Estimates, from a fitted model

For each compound: ML-estimated C44 [GPa]; ML-estimated thermal conductivity [W m⁻¹ K⁻¹]; ML-estimated linear thermal expansion coefficient [10⁻⁶/K]; ML-estimated formation enthalpy [eV atom⁻¹]; ML-estimated volume per atom [Å³]
GdSi0.2Mo1.8: 45.4 12 8 -0.12 19.68
Hf3As4: 61 3.8 10 -1.03 19.17
KRb7Pt3I20: 7.7 0.47 43 -0.95 40.4
AgCdF3: 15.3 1.7 18 -1.87 14.23
EuIn5Co: 36.6 31 17 -0.32 23.0
Sr2.99Mg0.01Al0.02Fe1.98Si3O12: 65 5.1 7.1 -2.98 12.16
Nb0.41Mo0.59: 71 120 6.4 -0.12 16.41
C0.98Ni0.02: 115 270 2.7 0.05 7.83
aluminium monoselenide (AlSe): 9.1 14 10 -0.98 24.3
Sc11Fe4: 29.3 4.2 12 -0.14 20.3
SrAg1.29Si2.71: 51 21 14 -0.27 20.2
La2MnAl: 20.9 2.8 12 -0.23 26.3
Sr(HO)2: 12.0 8 14 -2.01 11.96
K3HgBr4: 4.97 1.0 38 -1.63 34.6
NaBeSF9: 7.1 1.2 31 -2.57 13.51
Ge0.98Ti0.02O2: 61 23 6.4 -1.97 11.73
ordered Li0.5Cs0.5Cl: 7.4 0.77 45 -2.22 28.1
CaCu3: 25.3 77 19 -0.10 17.23
TaAlCu2: 96 30 12 -0.19 13.96
InAg2As3Se7: 15.5 0.56 17 -0.22 24.4
BaW2S5: 28.1 3.0 11 -1.17 21.5
HoIr2B2C: 43.7 21 6.1 -0.59 12.37
Cd2Si: 33.2 7.4 16 0.02 21.9
Hg3Se2F2: 13.9 0.47 27 -0.89 20.7
YPd: 33.5 48 15 -0.86 21.6
C3Ge: 223 310 2.7 0.33 8.96
Mn3N: 84 12 16 -0.31 10.94
Y2Cd3Se6: 16.9 1.7 8 -1.34 27.4
VAuO4: 19.4 5.3 12 -1.41 13.87
YbMn3: 56 4.7 19 -0.12 17.05
NbB12: 268 49 6.5 -0.19 7.60
rubidium hexabromoplatinate(IV) (Rb2PtBr6): 8.4 0.65 42 -1.19 31.6